Machine-learning estimates for real and hypothetical materials (not first-principles results)

When Eu2Tl3Ge4Pd6 (P3m1) is calculated with ML-r2SCAN meta-GGA, the spectral width of the hyperbolic regime is 0.000 eV.

When Ba3BiAu3F3 (R-3m) is calculated with ML-r2SCAN meta-GGA, the spectral width of the hyperbolic regime is 0.535 eV.